Learned estimates of DFT results for materials that may not exist (not simulated directly).

- Bi2CdSe2S2 (space group R-3m, No. 166): ML-DFT-HSE06 electronic permittivity 11.4
- In2ZrS5 (space group Pnma, No. 62): ML-DFT-r2SCAN static permittivity 22.7
- NdRhFe (space group Pnma, No. 62), neutral Rh vacancy (V_Rh), Rh-rich: ML-DFT-r2SCAN defect formation energy 1.85 eV
- NbPt2 in contact with silicon(111), with interfacial La: ML-r2SCAN with HSE06 band edges (remark: this method failed a lab check) electron barrier 0.57 eV
- TlSbClF3 (space group P-1, No. 2), (01-1)-oriented surface: ML-r2SCAN+rVV10 surface energy 0.23 J/m2
- Bi3SbO7 (space group P-1), N on O's site, in the growth that favours it most: ML-r2SCAN with HSE06 band edges (remark: further charges may be stable) formation energy with Fermi level in mid gap 2.42 eV
- barium titanate (space group P4mm, No. 99), neutral Ba vacancy (V_Ba), Ba-rich: ML-DFT-r2SCAN defect formation energy 9.30 eV
- amorphous Ga6Te85Ge9: ML-r2SCAN+rVV10 (remark: a learned potential made the glass) Young's modulus 20.0 GPa
- CsPt2Se3 (space group P-3m1, No. 164): ML-DFT-r2SCAN static permittivity 11.0
- ordered AgIn0.5Ga0.5S2 (space group I-4, No. 82), Si atom occupying a Ga lattice site (Si_Ga): ML-r2SCAN with HSE06 band edges (remark: further charges may be stable) transition level above valence band (+1/0) 1.79 eV
- FrRb5GeI4Cl4 (space group Pm, No. 6): ML-r2SCAN+rVV10 shear modulus 6.2 GPa
- double perovskite strontium yttrium tantalate, W atom occupying a Ta lattice site (W_Ta): ML-r2SCAN with HSE06 band edges (remark: further charges may be stable) transition level above valence band (0/-1) 4.56 eV
- Mg3AlPd3W (space group R-3, No. 148): ML-DFT-r2SCAN shear modulus 42.9 GPa
- C9H13CuN4S4 (space group P-1, No. 2): ML-DFT-HSE06 predicted band gap 1.93 eV
- KGd(CO3)F2 (space group P21/c, No. 14): ML-DFT-HSE06 predicted band gap 7.02 eV
- La2O2(SeO4) (space group C2/c, No. 15): ML-DFT-r2SCAN mean electron mass 0.78 m_e
- La5As2Te2 (space group Cmce, No. 64): ML-DFT-r2SCAN shear modulus 26.9 GPa
- FCaPd4Ge2 (space group P-6m2): ML-DFT-r2SCAN plasma frequency 5.14 eV
- La3Cd9Ga12SbW3 (space group Imm2, No. 44): ML-DFT-r2SCAN predicted band gap 0.00 eV
- K2HgSnS4 (space group I-4, No. 82): ML-DFT-r2SCAN predicted band gap 2.04 eV
- cubic gallium phosphide (111)B contacted by β′-NbRu(111): ML-r2SCAN+rVV10 with HSE06 band edges (remark: this method failed a lab check) electron barrier 1.30 eV
- sodium tantalate (120)–bismuth(0001) interface: ML-r2SCAN+rVV10 (remark: this method failed a lab check) work of separation 0.23 J/m²
- monolayer MoS2 on Ga(010): ML-r2SCAN+rVV10 with HSE06 band edges (remark: this method failed a lab check) electron barrier 0.53 eV
- Pd13Al2 (space group P-1, No. 2): ML-DFT-r2SCAN plasma frequency 3.86 eV